Machine-learning estimates, not calculations

| compound | functional | remark | result |
|---|---|---|---|
| P-6m2 MoP(10-10) on Pm-3n W(100) | surrogate r²SCAN+rVV10 | - | work of interfacial separation 4.77 J m-2 |
| BaTiSi3O9(0001) (P-6c2) covered by Pt2Si3(0001) (P63/mmc) | surrogate r²SCAN+rVV10 | this method failed a lab check: work of separation | work of interfacial separation 2.1 J m-2 |
| Na3OCl(110) (Pm-3m) covered by NdMg2(110) (Fd-3m) | surrogate r²SCAN+rVV10 | this method failed a lab check: work of separation | work of interfacial separation 1.3 J m-2 |
| Zr(0001) (P63/mmc) covered by HfRu(100) (Pm-3m) | surrogate r²SCAN+rVV10 | - | work of interfacial separation 5.26 J m-2 |
| Fm-3m Ni(110) on Pnma YCuS2(100) | surrogate r²SCAN+rVV10 | this method failed a lab check: work of separation | work of interfacial separation 1.73 J m-2 |
| Im-3m W(110) on P63/mmc MoTe2(0001) | surrogate r²SCAN+rVV10 | this method failed a lab check: work of separation | work of interfacial separation 1.36 J m-2 |
| TiRe(110) (Pm-3m) covered by In(110) (I4/mmm) | surrogate r²SCAN+rVV10 | - | work of interfacial separation 2.93 J m-2 |
| I4/mcm Pt3Ge(101) on P-3m1 MgBr2(0001) | surrogate r²SCAN+rVV10 | this method failed a lab check: work of separation | work of interfacial separation 0.36 J m-2 |
| Ca(001) in contact with OsB2(210) | surrogate r²SCAN+rVV10 | this method has passed no lab check, and failed one on pairs that react | work of separation (WoS) 2.44 J m-2 |
| CuAu(101) in contact with W2C(101) | surrogate r²SCAN+rVV10 | this method has passed no lab check, and failed one on pairs that react | work of separation (WoS) 3.16 J m-2 |
| NaNO3(10-14) (R-3c) covered by HfB12(100) (Fm-3m) | surrogate r²SCAN+rVV10 | this method failed a lab check: work of separation | work of interfacial separation 0.82 J m-2 |
| ThSe(100) (Fm-3m) covered by ThRh3(110) (Pm-3m) | surrogate r²SCAN+rVV10 | - | work of interfacial separation 3.44 J m-2 |
| Cr(110) in contact with RuB2(210) | surrogate r²SCAN+rVV10 | this method has passed no lab check, and failed one on pairs that react | work of separation (WoS) 3.95 J m-2 |
| InTaO4(11-1) (P2/c) covered by NbSb2(001) (C2/m) | surrogate r²SCAN+rVV10 | this method failed a lab check: work of separation | work of interfacial separation 1.71 J m-2 |
| Ac(111) (Fm-3m) covered by PrPt2(111) (Fd-3m) | surrogate r²SCAN+rVV10 | - | work of interfacial separation 2.5 J m-2 |
| BaTiO3(100) (Amm2) covered by VN(100) (Fm-3m) | surrogate r²SCAN+rVV10 | this method failed a lab check: work of separation | work of interfacial separation 2.74 J m-2 |
| LaSF(001) (P4/nmm) covered by Tm(10-10) (P63/mmc) | surrogate r²SCAN+rVV10 | this method failed a lab check: work of separation | work of interfacial separation 1.77 J m-2 |
| InF3(11-20) (R-3c) covered by LaPd3(111) (Pm-3m) | surrogate r²SCAN+rVV10 | this method failed a lab check: work of separation | work of interfacial separation 1.64 J m-2 |
| Cr3Si(111) (Pm-3n) covered by Ti5Si3(0001) (P63/mcm) | surrogate r²SCAN+rVV10 | - | work of interfacial separation 4.36 J m-2 |
| Hf2N2S(0001) (P-3m1) covered by TiC(100) (Fm-3m) | surrogate r²SCAN+rVV10 | this method failed a lab check: work of separation | work of interfacial separation 1.79 J m-2 |
| Pb(001) in contact with Al-terminated Nb2AlC(0001) | surrogate r²SCAN+rVV10 | this method has passed no lab check, and failed one on pairs that react | work of separation (WoS) 1.52 J m-2 |
| Pt3Sn(111) in contact with Sr-terminated SrSnO3(010) | surrogate r²SCAN+rVV10 | this method failed a lab check: a work of adhesion's change between two substrates | work of separation (WoS) 1.23 J m-2 |
| TiAl(001) (P4/mmm) covered by Mo2C(111) (Pbcn) | surrogate r²SCAN+rVV10 | - | work of interfacial separation 4.68 J m-2 |
| I4/mmm HfH2(101) on Ama2 Sr2SnS4(100) | surrogate r²SCAN+rVV10 | this method failed a lab check: work of separation | work of interfacial separation 0.54 J m-2 |
| HgCdO2(100) (C2/m) covered by BeS(110) (F-43m) | surrogate r²SCAN+rVV10 | - | work of interfacial separation 1.07 J m-2 |
| Nb5B6(010) (Cmmm) covered by Ta5B6(111) (Cmmm) | surrogate r²SCAN+rVV10 | - | work of interfacial separation 5.4 J m-2 |
| Pd(111) (Fm-3m) covered by NbB(010) (Cmcm) | surrogate r²SCAN+rVV10 | - | work of interfacial separation 5.18 J m-2 |
| LaSeF(0001) (P63/mmc) covered by SrIn2P2(0001) (P63/mmc) | surrogate r²SCAN+rVV10 | - | work of interfacial separation 0.99 J m-2 |
| LiF(100) (Fm-3m) covered by ZrRh3(100) (Pm-3m) | surrogate r²SCAN+rVV10 | this method failed a lab check: work of separation | work of interfacial separation 0.89 J m-2 |
| TaO2(100) (P42/mnm) covered by PdAs2(111) (Pa-3) | surrogate r²SCAN+rVV10 | - | work of interfacial separation 1.12 J m-2 |
| CuPd(110) in contact with BaF2(111) | surrogate r²SCAN+rVV10 | this method failed a lab check: a work of adhesion's change between two substrates | work of separation (WoS) 0.63 J m-2 |
| Ti3AlC2(0001) (P63/mmc) covered by PaAs2(001) (P4/nmm) | surrogate r²SCAN+rVV10 | - | work of interfacial separation 3.1 J m-2 |